Task: estimate the ML-r2SCAN result for a (101)-oriented surface of titanium diphosphide (TiP$_{2}$) in Pnma.
Answer: work function 4.62 eV

Task: estimate the ML-r2SCAN with HSE06 band edges result for antimony substituting for tellurium in Mg$_{2}$Zn$_{3}$TeS$_{4}$ in R3m (in the growth that favours it most) (remark: further charges may be stable).
Answer: formation energy with Fermi level in mid gap 0.52 eV

Q: What does ML-r2SCAN and HSE06 give for Ga$_{5}$Cu$_{3}$Ge$_{5}$S$_{19}$ in Pbca?
A: The electronic permittivity is 5.62.

Task: estimate the ML-r2SCAN result for Co$_{2}$NiIr$_{6}$Rh$_{6}$ in P312.
Answer: shear modulus 165 GPa

Q: What does an ML model of the study of adsorption in HSE06 (starting from r2SCAN+rVV10's structures) give for the (111) surface of Ca2GaCo in Cmcm?
A: The adsorption energy of CO by HSE06 is -1.87 eV.

Q: What does ML-r2SCAN with HSE06 band edges give for the Li/β-Ga$_{2}$O$_{3}$(100) interface (remark: this method failed a lab check)?
A: The electron barrier is -0.19 eV.

Q: What does ML-r2SCAN+rVV10 with HSE06 band edges give for arsenic substituting for selenium in strontium monoselenide (SrSe) in Fm$\bar{3}$m (remark: further charges may be stable)?
A: The transition level above valence band (0/-1) is 1.28 eV.

Q: What does ML-r2SCAN give for Sc$_{16}$Zr$_{15}$SnO$_{56}$ in Cm?
A: The formation energy is -3.68 eV per atom.

Q: What does ML-r2SCAN+rVV10 with HSE06 band edges give for a missing S atom in Cu2CdPS2Se2 in Fmm2 (under the most favorable growth conditions for the defect) (remark: further charges may be stable)?
A: The formation energy with Fermi level in mid gap is 1.31 eV.

Q: What does ML-r2SCAN with HSE06 band edges give for chromium substituting for titanium in La$_{2}$TiO$_{5}$ in P2$_{1}$/c (in the growth that favours it most) (remark: further charges may be stable)?
A: The formation energy with Fermi level in mid gap is 0.03 eV.

Task: estimate the ML-HSE06 with spin–orbit coupling result for GaSb/InAs$_{0.75}$Sb$_{0.25}$, strained to InAs$_{0.75}$P$_{0.25}$ (001) (remark: this method failed a lab check).
Answer: hole barrier from the first layer into the second 0.31 eV

Q: What does ML-r2SCAN+rVV10 give for PbSiI8 in P2_13?
A: The bulk modulus is 9.1 GPa.

Q: What does ML-HSE06 give for strontium substituting for silver in BaAg$_{2}$O$_{2}$ in I4$_{1}$/amd (remark: further charges may be stable)?
A: The transition level above valence band (+1/0) is 2.78 eV.

Task: estimate the ML-r2SCAN result for LaPd$_{2}$ in P6$_{3}$/mmc.
Answer: resistivity at 300 K 47 μΩ cm

Q: What does ML-r2SCAN give for scandium oxysulphide (Sc$_{2}$O$_{2}$S) in P6$_{3}$/mmc?
A: The mean lattice thermal conductivity with one isotope of each element at 300 K by the Boltzmann equation in r2SCAN is 15.6 W/(m K).

Q: What does ML-r2SCAN give for AuIr on amorphous Al2O3 with 4.5 O/nm² between them (remark: a learned potential made the glass; this method failed a lab check)?
A: The effective work function is 6.12 eV.

Q: What does ML-r2SCAN give for amorphous Y-Zr-La-O (cation ratio Y:Zr:La = 35:35:30) (remark: a learned potential made the glass)?
A: The static dielectric constant is 22.6.

Q: What does ML-HSE06 give for Mo5O12 in P213?
A: The estimated band gap is 2.38 eV.

Q: What does ML-r2SCAN give for amorphous In-Si-Sn-O (cation ratio In:Si:Sn = 71:22:7) (remark: a learned potential made the glass)?
A: The static dielectric constant is 13.2.

Task: estimate the ML-r2SCAN+rVV10 with HSE06 band edges result for face-centered cubic Au(100)/tetragonal BaMoO$_{4}$(101) (remark: this method failed a lab check).
Answer: electron barrier 2.79 eV

Task: estimate the ML-HSE06 result for Tm$_{2}$EuTe in I4$_{1}$/amd (remark: 4f levels left out).
Answer: estimated band gap 0.00 eV

Q: What does ML-r2SCAN+rVV10 give for C8H16O6S4Sn in C2/c?
A: The mean electron effective mass is 3.9 electron masses.

Task: estimate the ML-r2SCAN+U, with HSE06's ε∞ result for La$_{2}$Hf$_{3}$Mn$_{8}$O$_{19}$ in C2/c.
Answer: static dielectric constant 20.8

Task: estimate the ML-r2SCAN+rVV10 with HSE06 band edges result for orthorhombic Sr$_{2}$In$_{2}$O$_{5}$(100) on a tetragonal BiOBr(001) substrate.
Answer: valence offset (film less substrate) 2.48 eV

Q: What does ML-r2SCAN give for the As_Cu + Cu_As antisite pair in CuAs$_{3}$ in Im$\bar{3}$ (charge: 0)?
A: The energy to exchange two nearby atoms is 1.66 eV.

Task: estimate the ML-r2SCAN result for amorphous iron-boron-tellurium (69 at.% Fe, 18 at.% B and 13 at.% Te) (remark: a learned potential made the glass; the modulus is about 15% above a fully relaxed glass's).
Answer: Young's modulus 110 GPa

Q: What does ML-r2SCAN give for Rb$_{3}$BrCl$_{2}$(10$\bar{1}$2) surface in P$\bar{3}$m1?
A: The ionization potential is 5.96 eV.

Q: What does ML-r2SCAN+rVV10 give for a neutral potassium vacancy defect in RbKSi$_{6}$As$_{6}$ in Pmc2$_{1}$ (K-rich)?
A: The formation energy is 2.66 eV.

Q: What does ML-r2SCAN with HSE06 band edges give for CoGa on GaN(0001) (remark: this method failed a lab check)?
A: The electron barrier is 0.97 eV.

Q: What does ML-r2SCAN with HSE06's shift give for amorphous Y-doped SiO$_{2}$ (15 cation % Y) (remark: a learned potential made the glass; this method failed a lab check)?
A: The estimated Tauc gap is 6.71 eV.

Task: estimate the ML-r2SCAN result for AlRe on top of HfO$_{2}$ (remark: a learned potential made the glass).
Answer: unrelaxed work of separation 2.38 J/m²

Q: What does ML-r2SCAN give for CaIn$_{2}$Ga$_{2}$ in I4/mmm?
A: The resistivity at 300 K is 27.4 μΩ cm.